Fe3 Ge1 Pd6 Ta3 Ti4 (Pmm2)
functional: ML-r2SCAN
incompressibility: 178 GPa

Al4 Ca3 Co8 Ga9 (P3m1)
functional: ML-r2SCAN
incompressibility: 90 GPa

Bi1 In16 O48 Rh15 (P-1)
functional: ML-r2SCAN+U
incompressibility: 199 GPa

Ag3 Cu1 (Imma)
functional: ML-r2SCAN
incompressibility: 114 GPa